Estimates, from a fitted model

Columns: ML-estimated index of refraction; ML-estimated band gap [electron-volts]; ML-estimated enthalpy of formation ΔH_f [eV/atom]; ML-estimated mean atomic volume [Å³/atom]
ZnHCl$_{3}$, 1.63 6.59 -1.15 22.2
Ag$_{2}$Mn$_{2}$S$_{3}$O$_{12}$, 1.68 4.34 -1.52 12.75
Bi<sub>2</sub>CeNa<sub>4</sub>F<sub>14</sub> (P-1), 1.53 4.12 -3.03 14.09
Rb$_{2}$Li$_{12}$CaS$_{2}$O$_{14}$, 1.57 6.31 -2.27 11.51
RbZrPO$_{5}$, 1.73 5.32 -3.08 14.88
RbAl$_{3}$Zn$_{4}$O$_{9}$, 1.75 3.91 -2.53 12.76
RbVTeO6, 1.94 2.37 -1.88 15.23
Rb$_{2}$CuBr$_{4}$(H$_{2}$O)$_{2}$, 1.71 2.60 -1.20 20.3
ScSbO$_{4}$, 2.00 4.30 -2.65 11.54
HoYO$_{3}$, 1.96 5.82 -3.92 14.26
Ca3(AlS3)2, 2.11 3.83 -1.93 23.0
CsCeBr$_{4}$, 1.71 3.59 -2.24 37.2
Ba0.872Ca0.983Sr0.1382Zn0.0088C2O6 (P321), 1.65 6.19 -2.52 13.20
CsSr(NH$_{2}$)$_{3}$ (C2/c, monoclinic), 1.67 3.40 -0.49 13.12
K3P5C3O8, 1.63 5.08 -1.65 16.15
BeAlSiS$_{4}$(SH), 2.17 4.33 -0.97 18.19